Pt(111)/BaO(001) (rock salt type) interface by ML-r2SCAN+rVV10 with HSE06 band edges => electron barrier 2.10 eV
KAg3Ga4Te8 in P422 by ML-r2SCAN+rVV10 => bulk modulus 37.0 GPa